RbNiZrF7 (rubidium nickel zirconium fluoride) [#63]; ML-r2SCAN+U+rVV10; energy of formation: -3.41 eV/atom